ML-r²SCAN predicts that Zr₅Ca₉Si₁₅B₆ [R3̄] (remark: without LO-TO splitting) has a top zone-centre optical mode of 740 cm^-1.

ML-r2SCAN+rVV10 gives amorphous As₄S₄₁Te₅₅ (remark: a learned potential made the glass) a volumetric mass density of 4.57 g/cm3.

ML-r2SCAN+rVV10 gives AuLa₃GeSe₇ [P6₃] (remark: without LO-TO splitting) a top zone-centre optical mode of 295 cm^-1.

ML-r²SCAN predicts that In₂Mg₅Sc [Amm2] has an estimated band-gap energy of 0.00 eV.

ML-r2SCAN+rVV10 gives amorphous P67Fe26La7 oxide (remark: a learned potential made the glass) a volumetric mass density of 3.24 g/cm3.

ML-r²SCAN predicts that amorphous Si50Mg50 oxynitride with 33% N (remark: a learned potential made the glass) has a formation energy E_f of -2.27 eV per atom.

ML-r2SCAN+U predicts that the Zr₂Ba₃O₈ (001) surface [C2] has a specific surface energy of 0.59 J m⁻².

ML-r2SCAN+rVV10 gives In₄GeSb₂Te [I4̄] (temperature: 300) a lattice contribution to the thermal conductivity at room temperature (directional average, single isotope per element, r2SCAN + BTE) of 6.2 W/m-K.

ML-r2SCAN+rVV10 predicts that SrO-terminated strontium titanate (001) with a tantalum(110) overlayer (remark: this method failed a lab check) has an interfacial cleavage energy of 1.41 J m⁻².

ML-r²SCAN gives a neutral vacancy on the nitrogen sublattice (VN) in CoCa₆N₅ [P6₃/mcm] (in the nitrogen-rich limit) an E_form of 1.77 eV.

ML-r2SCAN+rVV10 gives a neutral vacancy on the silicon sublattice (VSi) in Ba₃Si₂As₄ [C2/c] (in the silicon-rich limit) an E_form of 2.25 eV.

ML-r²SCAN gives TiPdGe on InGaAs2(001) an areal energy density of the interface of 0.68 J m⁻².

ML-r²SCAN predicts that Ti6AuMg5 [P2/m] has a plasma frequency ωp of 1.90 eV.

ML-r²SCAN predicts that the (0001) surface of SrMnPt [P-62m] has a specific surface energy of 0.86 J m⁻².

ML-r2SCAN+rVV10 predicts that tetragonal strontium hydride chloride (101)/tetragonal thallium indium diselenide (110) (remark: this method failed a lab check) has a work of separation (WoS) of 0.29 J m⁻².

ML-HSE gives selenium substituting for antimony (SeSb) in BaSbO₂Cl [Cmcm] (remark: further charges may be stable) an ε(+1/0) − Ev of 2.07 eV.

ML-r2SCAN+rVV10 with HSE06 band edges predicts that tetragonal praseodymium oxybromide (001) on a tetragonal barium titanate (210) substrate (remark: 4f levels left out) has a barrier height for holes going from PrOBr to BaTiO₃ of -1.34 eV.

ML-r²SCAN gives a Pt₃Sr electrode on a-SiO₂ (remark: a learned potential made the glass) an unrelaxed Wad of 1.25 J m⁻².

ML-r2SCAN+rVV10 with HSE06 band edges predicts that Tb on Mg's site in MgHg2CdTe4 [I-42m] (in the growth that favours it most) (remark: further charges may be stable) has a formation energy with the Fermi level at midgap of 0.85 eV.

ML-r2SCAN with HSE06 band edges gives Nb2AlC on Ga2AsP(110) (remark: this method failed a lab check) an n-type Schottky barrier height of 0.79 eV.

ML-r²SCAN predicts that VZn₃/silicon(111) has an areal energy density of the interface of 0.82 J m⁻².

ML-r2SCAN+rVV10 predicts that hexagonal chromium aluminum carbide (0001)/zircon-type hafnium silicate (100) (remark: this method failed a lab check) has a work of separation (WoS) of 1.81 J m⁻².

ML-r²SCAN gives the C₆H₁₀FNO₄ (214) surface [P1̄] an ionisation energy of 6.38 eV.

ML-r2SCAN+rVV10 gives amorphous In₉Te₉₁ (remark: a learned potential made the glass) a ΔEf of 0.03 eV per atom.

ML-r²SCAN gives a neutral vacancy on the tellurium sublattice (VTe) in Sn₄SrTe₅ [Immm] (in the tellurium-rich limit) an E_form of 2.25 eV.

ML-r2SCAN+U predicts that InGa3Fe4Bi8Te18O6 [R-3] (remark: without LO-TO splitting) has a top zone-centre optical mode of 567 cm^-1.

an ML model of the study of a defect (r2SCAN, against HSE06's band edges) gives thulium substituting for calcium (TmCa) in Ta₆Ca₄O₁₉ [I23] (remark: further charges may be stable) a defect formation energy (DFE) with EF at the center of the band gap, under defect-favoring growth conditions of -1.46 eV.

ML-r²SCAN gives titanium/gallium antimonide (001) an areal energy density of the interface of -0.17 J m⁻².

ML-r2SCAN+rVV10 predicts that AgBeNaTe₂ [Ibam] has a valence-band hole effective mass of 0.50 m₀.

ML-r2SCAN+rVV10, from the Fermi surface predicts that BiP [Fm-3m] has a mean plasma energy ħω_p of 2.83 eV.

ML-HSE06 with spin-orbit coupling predicts that Ga₂LiNaSe₄ [I4̄] has an estimated band-gap energy of 2.87 eV.

ML-r²SCAN gives Na₈OS₃ [I4/mmm] an enthalpy of formation of -1.27 eV per atom.